Estimated by a model fitted to DFT

film of Ni(001) on Y2Si2O7(111) by ML-r2SCAN+rVV10 (remark: this method failed a lab check: a work of adhesion's change between two substrates) → interface separation energy 1.22 J m⁻²
tetragonal Nb4N5(100) on tetragonal La2O2Te(101) by ML-r2SCAN+rVV10 (remark: this method failed a lab check: work of separation) → work of separation per unit area 1.53 J m⁻²
rhombohedral MoB2(10-14) on tetragonal Cr5B3(112) by ML-r2SCAN+rVV10 → work of separation per unit area 5.46 J m⁻²
cubic Fe(110) on rhombohedral RbSmS2(0001) by ML-r2SCAN+rVV10 (remark: this method failed a lab check: work of separation) → work of separation per unit area 0.37 J m⁻²
TaN(10-11) (P-6m2) on orthorhombic FeAl3Si2(100) by ML-r2SCAN+rVV10 → work of separation per unit area 3.33 J m⁻²
I4/mmm Mn3Ga(001) on Fm-3m YH2(110) by ML-r2SCAN+rVV10 → work of separation per unit area 1.99 J m⁻²
hexagonal Y5Ge3(0001) on hexagonal V2GaC(0001) by ML-r2SCAN+rVV10 → work of separation per unit area 3.32 J m⁻²
trigonal Ag2F(10-10) on tetragonal FeF2(101) by ML-r2SCAN+rVV10 (remark: this method failed a lab check: work of separation) → work of separation per unit area 0.93 J m⁻²